Estimated by a model fitted to DFT

* orthorhombic Zn₂PN₃(100)/cubic BN(110) interface: estimated r²SCAN+rVV10 separation work 0.7 J m⁻²
* tetragonal Ta₂Si(211)/hexagonal Ti₂GaN(101̄0) interface: estimated r²SCAN+rVV10 separation work 2.33 J m⁻²
* cubic CuAu₃(111)/orthorhombic Bi₂MoO₆(120) interface: estimated r²SCAN+rVV10 (remark: this method failed a lab check: work of separation) separation work 0.82 J m⁻²
* orthorhombic ZrGe₂(021)/rhombohedral InGaZnO₄(112̄0) interface: estimated r²SCAN+rVV10 (remark: this method failed a lab check: work of separation) separation work 1.05 J m⁻²
* P63/mcm Y5Si3(0001) on P63/mmc BN(0001): estimated r²SCAN+rVV10 (remark: this method failed a lab check: work of separation) separation work 0.57 J m⁻²
* Cmcm TiSi2(010) on I4/mcm Co2B(211): estimated r²SCAN+rVV10 separation work 4.27 J m⁻²
* Pm-3m FeNi3(111) on R-3 CaPdF6(01-12): estimated r²SCAN+rVV10 (remark: this method failed a lab check: work of separation) separation work 1.86 J m⁻²
* P42/mnm TaO2(110) on Fd-3m Si(100): estimated r²SCAN+rVV10 (remark: this method failed a lab check: work of separation) separation work 1.88 J m⁻²
* hexagonal InGaO₃(101̄2)/trigonal BiPO₄(101̄0) interface: estimated r²SCAN+rVV10 separation work 1.1 J m⁻²
* tetragonal YB₄(110)/cubic Au(100) interface: estimated r²SCAN+rVV10 separation work 3.1 J m⁻²
* rhombohedral KHoS₂(0001)/trigonal La₂O₃(0001) interface: estimated r²SCAN+rVV10 separation work 0.28 J m⁻²
* cubic YPt₃(100)/cubic ScAs(100) interface: estimated r²SCAN+rVV10 separation work 2.72 J m⁻²
* orthorhombic TiGe₂(001)/cubic NiSi₂(111) interface: estimated r²SCAN+rVV10 separation work 2.13 J m⁻²
* cubic K₂PdCl₆(111)/rhombohedral InSe(0001) interface: estimated r²SCAN+rVV10 separation work 0.24 J m⁻²
* tetragonal LaSF(101)/tetragonal AgLaOS(001) interface: estimated r²SCAN+rVV10 separation work 0.93 J m⁻²
* cubic ZrRh₃(111)/cubic Yb(110) interface: estimated r²SCAN+rVV10 separation work 2.64 J m⁻²
* tetragonal HgI₂(001)/orthorhombic Sr₂Ge(100) interface: estimated r²SCAN+rVV10 separation work 1.51 J m⁻²
* cubic Mo(110)/orthorhombic BaCO₃(001) interface: estimated r²SCAN+rVV10 (remark: this method failed a lab check: work of separation) separation work 0.45 J m⁻²
* hexagonal Lu(0001)/orthorhombic NbB(001) interface: estimated r²SCAN+rVV10 separation work 3.67 J m⁻²
* Fd-3m LaMg2(100) on P63/mmc NiSb(10-11): estimated r²SCAN+rVV10 separation work 2.41 J m⁻²
* cubic HfB₁₂(110)/hexagonal AlTi₄N₃(0001) interface: estimated r²SCAN+rVV10 separation work 5.58 J m⁻²
* Fm-3m Rh2P(111) on Cmcm InVO4(010): estimated r²SCAN+rVV10 (remark: this method failed a lab check: work of separation) separation work 1.02 J m⁻²
* tetragonal ZnAl₂Te₄(100)/hexagonal WSe₂(0001) interface: estimated r²SCAN+rVV10 separation work 0.19 J m⁻²
* cubic PrMg₂(100)/tetragonal ZnGa₂Te₄(100) interface: estimated r²SCAN+rVV10 (remark: this method failed a lab check: work of separation) separation work 1.86 J m⁻²